# ML estimates for possibly hypothetical materials

ML-r²SCAN run on RbAu4Ag6 (P-1) finished: bulk modulus = 74 GPa
ML-r²SCAN+D4 run on SbTe2 (P21/m) finished: shear modulus = 11.3 GPa
an ML model of a dielectric-dependent hybrid with spin–orbit coupling run on β-(AlxGa1−x)2O3 (x = 0.25)/β-Al0.25In0.25Ga1.5O3 (substrate: β-Al0.75In0.25GaO3(001)) (remark: this method failed a lab check) finished: hole barrier from the first layer into the second = 0.01 eV
ML-r²SCAN run on LiMgTi2TaC2O3 (P63mc) finished: energy of formation = -2.05 eV/atom
ML-r²SCAN run on K2AgCl3 (Immm) finished: hole mass = 2.12 m_e
ML-HSE run on SrZn2TiTaN5 (Cc) (remark: without LO-TO splitting) finished: top optical phonon = 898 cm-1
ML-r²SCAN run on Rb2CaWO2(PO4)2 (C2) finished: electronic permittivity = 2.71
ML-r²SCAN run on Cs6MnV2Ni2O14 (P-1) finished: predicted band gap = 0.91 eV
ML-r²SCAN+rVV10 run on 1L-SnS2 contacted by ZrSiTe finished: unrelaxed work of separation = 0.23 J/m²
ML-r²SCAN run on HfNi12Zn3 (P4/mmm) finished: bulk modulus = 193 GPa
ML-r²SCAN run on ScAl2Re(001) surface (Immm) finished: surface energy = 1.60 J/m2
ML-r²SCAN run on Al2U3O8(TeO3)2 (Cm) finished: hole mass = 20.5 m_e